Surrogate-model predictions

[surrogate HSE06] zinc-blende ZnSe (space group F-43m), Y_Zn-F_i pair: binding energy with the Fermi level at the valence band's top = 0.34 eV
[ML-HSE06] 2H-AlN, Na_Al-H_i complex: E_B (neutral) = 4.8 eV
[estimated HSE06] ZB GaAs, complex of one Fe atom in an interstitial position and one Zn atom in place of a host Ga atom at nearest-neighbour separation: pair binding energy at total charge 0 = 0.49 eV
[ML-HSE06] C (space group Fd-3m), nearest-neighbour configuration of K at an interstitial site and O substituting for C: binding energy (positive if they attract) (O_C(-1) + K_i(+1) → O_C–K_i(0)) = 3.43 eV
[estimated HSE06] α-GaN, nearest-neighbor pair of a Ni atom at an interstitial site and Se substituting for N: binding energy when E_F lies at the valence band's top = -1.08 eV
[surrogate HSE06] monoclinic HfO2 (space group P21/c), K_i defect in the first coordination shell of substitutional Sc on the Hf site: binding energy with pair and constituents neutral = 5.56 eV
[ML-predicted HSE06] zinc-blende ZnS, complex of substitutional Al on the Zn sublattice and La in place of one Zn atom: binding energy of the pair in charge state +2 = -0.28 eV
[ML-predicted HSE06] α-Al2O3, Be on Al's site next to interstitial N: Fermi-level-dependent binding energy at the valence band's top = 0.87 eV
[ML-predicted HSE06] 4H-SiC, S on C's site next to interstitial Cu: association energy for S_C(+1) + Cu_i(-1) → S_C–Cu_i(0) = 1.17 eV
[ML-predicted HSE06] alpha-BeO, Ga on Be's site next to interstitial Co: fixed-charge binding energy for Ga_Be(+1) + Co_i(+3) → Ga_Be–Co_i(+4) = -2.16 eV
[ML-predicted HSE06] diamond cubic Si (space group Fd-3m), nearest-neighbor pair of interstitial nitrogen and interstitial chromium: charge-neutral pair binding energy = 2.17 eV
[ML-estimated HSE06] monoclinic ZrO2, extra Cu atom between lattice sites next to a single Cu interstitial: binding energy (positive if they attract) (Cu_i(+1) + Cu_i(+1) → Cu_i–Cu_i(+2)) = 0.22 eV
[surrogate HSE06] zinc-blende BAs, S_As-Sc_B pair: binding energy (positive if they attract) (S_As(+1) + Sc_B(0) → S_As–Sc_B(+1)) = 0.73 eV
[surrogate HSE06] bixbyite In2O3, nearest-neighbor pair of Fe substituting for In and substitutional Ag on the In sublattice: binding energy (positive if they attract) (Ag_In(-2) + Fe_In(0) → Ag_In–Fe_In(-2)) = 0.05 eV
[ML-estimated HSE06] α-quartz SiO2 (space group P3221), Y_Si-Na_i pair: charge-neutral pair binding energy = 6.87 eV
[ML-predicted HSE06] h-BN, Ca_B-V_B complex: binding energy (attraction positive) for Ca_B(0) + v_B(-1) → Ca_B–v_B(-1) = 3.86 eV